# Surrogate-model predictions for real and hypothetical materials

- Ba2SrCaS4 in P2/m, No. 10: ML-r2SCAN+rVV10 hole effective mass mh* 0.92 m_0
- FeV3O5 in P21/m: ML-r2SCAN+U hole effective mass mh* 5.8 m_0
- MgCd3Te3Se in P6_3/m, No. 176: ML-r2SCAN+rVV10 hole effective mass mh* 0.85 m_0
- Mn2Co8Bi4O19 in R3: ML-r2SCAN+U hole effective mass mh* 6.1 m_0